{"formula": "GaY6As2S3", "sg": "C2/m", "xc": "ML-r2SCAN meta-GGA", "rms Fermi velocity [×10⁵ m/s]": 6.09}
{"formula": "Au3MnY2", "sg": "P63/mmc", "xc": "ML-r2SCAN meta-GGA", "magnetisation [T]": 0.013}